Machine-learning estimates for known or invented materials.

ML-r2SCAN on a learned potential's paths run on tetragonal Cu1 Pt5 (space group I4/mmm, No. 139), v_Pt migration, path: the easiest finished: migration barrier = 1.28 eV
ML-HSE06 with spin–orbit coupling run on junction between AlxGa1−xP (x = 0.5) and AlxGa1−xP (x = 0.625), (001) orientation, at the in-plane lattice constant of GaP (remark: this method failed a lab check) finished: conduction band offset (Al0.625Ga0.375P relative to Al0.5Ga0.5P) = -0.08 eV